Estimates for ideal, clean interfaces

[ML-estimated r2SCAN+rVV10] Pb(111)/orthorhombic perovskite-type CaTiO3(001) interface (remark: this method failed a lab check: a work of adhesion's change between two substrates): work of separation = 0.41 J/m²
[ML-estimated r2SCAN+rVV10] cubic YMg(111) on a cubic YZn(100) substrate: work of separation = 2.4 J/m²